Surrogate-model predictions

Mn on the Hf site next to Ti in place of one Hf atom in monoclinic HfO2 (P21/c) was studied in ML-HSE06 (remark: shallow levels aren't counted), where its E(+2/+1) − E_VBM equals 0.51 eV.